Surrogate-model predictions

## trigonal Ta₂C(0001) covered by B2 PrMg(100)
surrogate r2SCAN+rVV10 results
interfacial work of separation: 2.83 J/m2

## Cmcm ZrTe5(010) on P63/mmc Ta4AlC3(0001)
surrogate r2SCAN+rVV10 results
interfacial work of separation: 1.8 J/m2

## P4/mbm Hf3Ge2(111) on Cmcm ScGe(001)
surrogate r2SCAN+rVV10 results
interfacial work of separation: 2.79 J/m2

## orthorhombic RuGa₂(111) covered by hexagonal Pd₂Ge(112̄1)
surrogate r2SCAN+rVV10 results
remark: this method failed a lab check: work of separation
interfacial work of separation: 2.62 J/m2

## rhombohedral Ba₂NF(011̄2) covered by rhombohedral Ti₅Al₂C₃(0001)
surrogate r2SCAN+rVV10 results
remark: this method failed a lab check: work of separation
interfacial work of separation: 0.68 J/m2

## Cmcm TaB(010) on Fm-3m Co2MnSi(111)
surrogate r2SCAN+rVV10 results
interfacial work of separation: 5.45 J/m2

## orthorhombic Ni₂Ge(100) covered by cubic RhSi(100)
surrogate r2SCAN+rVV10 results
interfacial work of separation: 2.77 J/m2

## Be(0001)/Sr-ended SrHfO₃(010) (orthorhombic perovskite type)
surrogate r2SCAN+rVV10 results
remark: this method failed a lab check: a work of adhesion's change between two substrates
interfacial work of separation: 1.01 J/m2

## P63/mmc Cr2AlC(0001) on Fm-3m TiN(100)
surrogate r2SCAN+rVV10 results
interfacial work of separation: 2.89 J/m2

## wurtzite CuI(101̄0) covered by cubic MgS(100)
surrogate r2SCAN+rVV10 results
interfacial work of separation: 0.37 J/m2

## hexagonal HfB₂(112̄0) covered by cubic HoTl(111)
surrogate r2SCAN+rVV10 results
interfacial work of separation: 3.07 J/m2

## Cmcm VB(010) on I4/mmm In(101)
surrogate r2SCAN+rVV10 results
interfacial work of separation: 3.14 J/m2